Compound	Space group	Functional	Result
hexagonal Ti2SiB	P63/mmc, #194	ML-DFT (r2SCAN)	plasma energy ħω_p 4.32 eV
hexagonal CaIr2Be3	P6/mmm, #191	ML-DFT (r2SCAN)	plasma energy ħω_p 4.70 eV
orthorhombic BaMgAg2Au	Imm2, #44	ML-DFT (r2SCAN)	plasma energy ħω_p 4.73 eV
ScV4Re3B16	Cm	ML-DFT (r2SCAN)	plasma energy ħω_p 3.54 eV
Zr4In7Cu4Ag	R-3m	ML-DFT (r2SCAN)	plasma energy ħω_p 3.06 eV
orthorhombic Mg6Ga5Al	Immm, #71	ML-DFT (r2SCAN)	plasma energy ħω_p 9.05 eV
rhombohedral InTiN2	R3m, #160	ML-DFT (r2SCAN)	plasma energy ħω_p 4.04 eV
cubic Zr3Ta2AlC	Fd-3m, #227	ML-DFT (r2SCAN)	plasma energy ħω_p 1.95 eV
Pd3AuP8	R-3	ML-DFT (r2SCAN)	plasma energy ħω_p 2.95 eV
orthorhombic Hf3As	Cmcm, #63	ML-DFT (r2SCAN)	plasma energy ħω_p 2.72 eV
tetragonal Rh8Al	I4/mmm, #139	ML-DFT (r2SCAN)	plasma energy ħω_p 4.73 eV
trigonal CdIn4Bi8As3	P-3m1, #164	ML-r2SCAN+rVV10, from the Fermi surface	mean plasma frequency 3.69 eV
Ca6Zn16Ti	Im-3m	ML-DFT (r2SCAN)	plasma energy ħω_p 3.17 eV
monoclinic La6In3Co3GeP8	Cm, #8	ML-r2SCAN+rVV10	plasma energy ħω_p 1.58 eV
rhombohedral Y8Si3Sb3S	R-3m, #166	ML-r2SCAN+rVV10	plasma energy ħω_p 2.05 eV
V6C2N	P-3m1	ML-DFT (r2SCAN)	plasma energy ħω_p 3.22 eV
monoclinic Y2Fe5Ge	Cm, #8	ML-DFT (r2SCAN)	plasma energy ħω_p 2.08 eV
monoclinic Ba2Cu3Ga2	C2/m, #12	ML-DFT (r2SCAN)	plasma energy ħω_p 3.37 eV
Hf4CoAu	P42/n	ML-DFT (r2SCAN)	plasma energy ħω_p 2.15 eV
rhombohedral Mg4AuRh3	R-3m, #166	ML-DFT (r2SCAN)	plasma energy ħω_p 5.83 eV
tetragonal Ta5Si6	P4/mbm, #127	ML-DFT (r2SCAN)	plasma energy ħω_p 3.21 eV
tetragonal LaRuSi	P4/nmm, #129	ML-r2SCAN+rVV10	plasma energy ħω_p 3.40 eV
Y4Mg4Sc2In3Ge	P4/nmm	ML-DFT (r2SCAN)	plasma energy ħω_p 2.23 eV
trigonal Pd2Au3	P-3m1, #164	ML-r2SCAN+rVV10, from the Fermi surface	mean plasma frequency 6.52 eV